Estimates for ideal, clean interfaces

Task: estimate the ML-estimated r²SCAN+rVV10 result for P42/nmc Nb4O5(201) on P-3m1 AgScSe2(0001) (remark: this method failed a lab check: work of separation).
Answer: work of separation 1.2 J/m²

Task: estimate the ML-estimated r²SCAN+rVV10 result for cubic K2PdCl6(111) on an orthorhombic Ca2SnO4(010) substrate.
Answer: work of separation 0.9 J/m²

Task: estimate the ML-estimated r²SCAN+rVV10 result for P-3m1 Ta2C(01-11) on F-43m BeTe(110) (remark: this method failed a lab check: work of separation).
Answer: work of separation 1.7 J/m²

Task: estimate the ML-estimated r²SCAN+rVV10 result for triclinic Nb2Se9(001) on a cubic ZnSe(110) substrate.
Answer: work of separation 0.3 J/m²

Task: estimate the ML-estimated r²SCAN+rVV10 result for orthorhombic HfSi(210) on a rhombohedral NaYS2(0001) substrate (remark: this method failed a lab check: work of separation).
Answer: work of separation 0.3 J/m²

Task: estimate the ML-estimated r²SCAN+rVV10 result for hexagonal YGa2(10-11) on a tetragonal MnPd(101) substrate.
Answer: work of separation 2.9 J/m²

Task: estimate the ML-estimated r²SCAN+rVV10 result for cubic Ni(111) on a trigonal Hf2N2S(0001) substrate (remark: this method failed a lab check: work of separation).
Answer: work of separation 2.4 J/m²

Q: What does ML-estimated r²SCAN+rVV10 give for Fm-3m SnF3(100) on F-43m TiNiSn(110)?
A: The work of separation is 0.9 J/m².

Task: estimate the ML-estimated r²SCAN+rVV10 result for hexagonal SrAg5(11-21) on an orthorhombic YSi(001) substrate.
Answer: work of separation 1.8 J/m²

Task: estimate the ML-estimated r²SCAN+rVV10 result for P213 RhSi(110) on Pm-3m TaIr3(111).
Answer: work of separation 4.1 J/m²

Task: estimate the ML-estimated r²SCAN+rVV10 result for the interface between Os(0001) and ZrO2(110) (polar orthorhombic hafnia structure) (remark: this method failed a lab check: a work of adhesion's change between two substrates).
Answer: work of separation 2 J/m²

Task: estimate the ML-estimated r²SCAN+rVV10 result for tetragonal MoSi2(001) on a hexagonal Mo2GaC(10-12) substrate.
Answer: work of separation 3.1 J/m²

Task: estimate the ML-estimated r²SCAN+rVV10 result for Pm-3m TiRe(111) on Pm-3n Nb3Sn(100).
Answer: work of separation 5.4 J/m²

Task: estimate the ML-estimated r²SCAN+rVV10 result for tetragonal ZnGa2Te4(100) on a hexagonal InGaO3(11-20) substrate.
Answer: work of separation 0.5 J/m²

Q: What does ML-estimated r²SCAN+rVV10 give for hexagonal ThIr5(0001) on a cubic Mg2Ge(111) substrate (remark: this method failed a lab check: work of separation)?
A: The work of separation is 3.4 J/m².

Task: estimate the ML-estimated r²SCAN+rVV10 result for hexagonal HfB2(10-11) on a tetragonal AgInTe2(001) substrate (remark: this method failed a lab check: work of separation).
Answer: work of separation 2.1 J/m²